# Properties predicted by machine learning for real and hypothetical materials

Mg3ScZn8 (space group R3m) was studied in ML-r²SCAN, where its plasma frequency ω_p equals 4.79 eV.
Within ML-r²SCAN, the molybdenum palladium carbide Mo2PdC2 (space group I4/mmm) is found to have a plasma frequency ω_p of 5.12 eV.
Within ML-r²SCAN, KSr2RuNb2O9 (space group P2/m) is found to have a plasma frequency ω_p of 1.85 eV.
Ba3Ag2Al4 intermetallic (space group C2/m) was studied in ML-r²SCAN, where its plasma frequency ω_p equals 2.68 eV.
the manganese zirconium nitride Mn3ZrN (space group Pm-3m) was studied in ML-r²SCAN, where its plasma frequency ω_p equals 3.04 eV.
TiCoBC (space group P4/nmm) was studied in ML-r²SCAN, where its plasma frequency ω_p equals 2.95 eV.
Within ML-r²SCAN, the magnesium iridium silicide MgIrSi (space group Pnma) is found to have a plasma frequency ω_p of 4.32 eV.
BaAgZnBi2 intermetallic (space group I-4m2) was studied in ML-r2SCAN+rVV10, where its plasma frequency ω_p equals 3.61 eV.
Within ML-r²SCAN, Sc2AgGe6Au (space group I4mm) is found to have a plasma frequency ω_p of 4.45 eV.
CoCuAl3 intermetallic (space group C2/m) was studied in ML-r²SCAN, where its plasma frequency ω_p equals 4.19 eV.
Within ML-r2SCAN, from the Fermi surface, Hf27Nb3N32 (space group Cm) is found to have a direction-averaged plasma frequency of 3.58 eV.
Within ML-r²SCAN, CAg9Ga2 (space group P4/mmm) is found to have a plasma frequency ω_p of 5.60 eV.
SrCo4Pd intermetallic (space group F-43m) was studied in ML-r²SCAN, where its plasma frequency ω_p equals 3.97 eV.
Within ML-r²SCAN, La5Y22Sc6Co4 intermetallic (space group R-3m) is found to have a plasma frequency ω_p of 1.49 eV.
the platinum arsenide Pt5As4 (space group I4/m) was studied in ML-r²SCAN, where its plasma frequency ω_p equals 3.95 eV.
La4Ag3Ga2 intermetallic (space group P-3m1) was studied in ML-r²SCAN, where its plasma frequency ω_p equals 2.57 eV.